# Approximate values from a learned model for real and hypothetical materials

Ca9O27Sr17Zn (Cm) by ML-PBE0 -> predicted band gap 5.58 eV
Ga3SiAs2Pd3 (P-3) by ML-HSE06 hybrid DFT -> predicted band gap 0.00 eV